Task: estimate the ML-DFT (r2SCAN) result for a film of GaY on amorphous SiO2 (remark: a learned potential made the glass).
Answer: unrelaxed W_sep 2.21 J/m2

Q: What does ML-DFT (r2SCAN) give for BeHf on amorphous SiO2 (remark: a learned potential made the glass)?
A: The unrelaxed W_sep is 3.09 J/m2.